Predictions of a model fitted to DFT for real and hypothetical materials (not calculations):

When BaMg2BiSb (P3m1) is calculated with ML-HSE06, the predicted band gap is 1.3 eV.

When CuNiAsO2 (Cmc21) is calculated with ML-HSE06, the predicted band gap is 0.0 eV.

When monoclinic Ca₂ZrTiAs₄ (P2/m) is calculated with ML-HSE06, the predicted band gap is 0.0 eV.

We ran ML-HSE06 on Sc2BiBa (P4/nmm) and found that its predicted band gap is 0.0 eV.